# Output of a DFT surrogate for real and hypothetical materials (not first-principles results)

[ML-r²SCAN] Sr6FeIn5 [Cmmm]: interband ε2 (1 eV) = 23.7